Surrogate-model predictions

Interstitial P, q = +1 in HfZrO4 (ordered ferroelectric) was studied in ML-r2SCAN, where its kinetic barrier to long-range diffusion equals 1.05 eV.
The B_Hf-F_i complex in monoclinic HfO2 was studied in ML-predicted HSE06, where its binding energy for B_Hf(-3) + F_i(-1) → B_Hf–F_i(-4) equals 0.03 eV.